All results below come from a machine-learned surrogate that estimates what the named method would give; none is a calculation or measurement. Some random noise has been added.

With exchange and correlation described by ML-HSE06, the pair stabilization energy (energy saved by combining two neutral defects into a neutral complex) for a defect pair in θ-Al2O3 with the Sb-on-O substitution next to substitutional C on the O site is about 1.3 eV.
According to ML-HSE06, the binding energy (neutral pair relative to its separate neutral parts, positive if bound) for the Ni interstitial directly beside the Na interstitial in rutile TiO2 equals 0.6 eV.
For BN (P63/mmc) containing F occupying one N site and the Pt-on-B substitution as nearest neighbours, we find the ML-HSE06 pairing energy (isolated neutral defects minus neutral pair, positive if bound) to be 5.92 eV.
We consider a complex of the Ru adatom and substitutional As on the Mo site at nearest-neighbour separation in monolayer MoS2, for which the ML-HSE06 neutral binding energy (referenced to the two isolated neutral defects, positive if pairing is favoured) is 3.1 eV.
Note on a defect pair in SiC (P63mc) with the Pt interstitial next to interstitial Au (remark: all defects neutral): pair binding energy with ML-HSE06 is about 3.51 eV.
The ML-HSE06 result for the pairing energy (isolated neutral defects minus neutral pair, positive if bound) of a defect pair in SnO2 (P42/mnm) with one H atom in an interstitial position next to one Fe atom in an interstitial position is 0.5 eV.
The ML-HSE06 result for the binding energy (neutral pair relative to its separate neutral parts, positive if bound) of the first-neighbour pair formed by the Sc-on-Be substitution and a single Sc atom replacing Be in BeO is about 0.5 eV.
In this work, the neutral-state binding energy for an empty Al lattice site adjacent to one H atom in place of a host As atom in AlAs at the ML-HSE06 level is about 1.8 eV.
The ML-HSE06 result for the neutral binding energy (referenced to the two isolated neutral defects, positive if pairing is favoured) of one F atom in place of a host Se atom as a nearest neighbour of a single Zn adatom in monolayer WSe2 is 2.0 eV.
